Within ML-r2SCAN+rVV10, HfSe2 monolayer/Mg(0001) is found to have an unrelaxed W_sep of 0.55 J/m^2. Within ML-r²SCAN, monoclinic In2Zn2O5 (space group C2/m, no. 12) is found to have a predicted bandgap of 1.32 eV.